# Machine-learning estimates (not simulated directly)

When triclinic C18H26As4O10S2 in P-1, no. 2 is calculated with ML-r²SCAN+rVV10, the hole density of states mass is 6.8 m_e.

We ran ML-r²SCAN+U on NiFe2F6 in P42/mnm and found that its hole density of states mass is 26.3 m_e.